Rough figures, taken from calculations and perturbed at random.

The predicted (0/-) defect level below the bottom of the conduction band for the B<sub>Ga</sub>–Ca<sub>Ga</sub> complex in wurtzite gallium(III) nitride, using approximate HSE06, is about 2.46 eV.
For a system consisting of the Ta<sub>Hf</sub>–H<sub>i</sub> complex in hafnia (Pca2<sub>1</sub>), the approximate HSE06 (2+/0) defect level below the bottom of the conduction band is 2.05 eV.
Entry for the point defect N<sub>O</sub> in zircon-type ZrSiO<sub>4</sub> (remark: the host may rearrange around N_O(+4)): approximate HSE06 (4+/2+) defect level below the bottom of the conduction band = 5.32 eV.
For In on Hf's site next to interstitial Cu in monoclinic HfO2 (P21/c), the (2+/+) defect level below the bottom of the conduction band expected from approximate HSE06 is 4.47 eV.
The approximate HSE06 (2+/+) defect level below the bottom of the conduction band for the Ca<sub>Al</sub>–Hf<sub>Al</sub> complex in α-aluminum oxide is 7.4 eV.
The approximate HSE06 (2+/+) defect level below the bottom of the conduction band for the Mg<sub>Hf</sub>–N<sub>O</sub> complex in monoclinic hafnia is 3.93 eV.
Our approximate HSE06 estimate of the (2+/+) defect level below the bottom of the conduction band for the point defect Si<sub>Hf</sub> in hafnon (hafnium orthosilicate) (remark: the host may rearrange around Si_Hf(+2)) is about 6.9 eV.
Within approximate HSE06, the (+/2-) defect level below the bottom of the conduction band for the N<sub>O</sub>–Y<sub>Hf</sub> complex in baddeleyite-type hafnia (remark: the host may rearrange around N_O–Y_Hf(+1)) comes to about 3.64 eV.
The value we adopt for the approximate HSE06 (2-/3-) defect level below the bottom of the conduction band of Mg on Si's site next to a vacancy of N in β-Si3N4 (P63/m) is about 1.50 eV.
With approximate HSE06, the (+/0) defect level below the bottom of the conduction band for the B<sub>C</sub>–V<sub>C</sub> complex in carbon (Fd-3m) is 4.60 eV.
Based on approximate HSE06, the (+/0) defect level below the bottom of the conduction band for the F<sub>O</sub>–Ga<sub>Hf</sub> complex in HZO (Pc, ordered arrangement of the alloy atoms) is estimated at about 4.65 eV.
Going by approximate HSE06, the (-/2-) defect level below the bottom of the conduction band for the F<sub>O</sub>–Zr<sub>La</sub> complex in hexagonal lanthana (P-3m1) (remark: a level of F_O–Zr_La(-2) may be missing) should be about -0.12 eV.
The approximate HSE06 number for the (2+/0) defect level below the bottom of the conduction band of the Si<sub>Sc</sub>–H<sub>i</sub> complex in bixbyite scandia is 1.86 eV.
What does approximate HSE06 give for the (+/0) defect level below the bottom of the conduction band of the P<sub>N</sub>–N<sub>i</sub> complex in wurtzite gallium(III) nitride? 1.57 eV.
In this work, the (0/-) defect level below the bottom of the conduction band for the Mg<sub>Al</sub>–V<sub>O</sub> complex in rhombohedral perovskite LAO at the approximate HSE06 level is about 1.1 eV.
As for the P<sub>Si</sub>–C<sub>i</sub> complex in diamond cubic silicon (Fd-3m), the (+/0) defect level below the bottom of the conduction band with approximate HSE06 comes out at 0.5 eV.
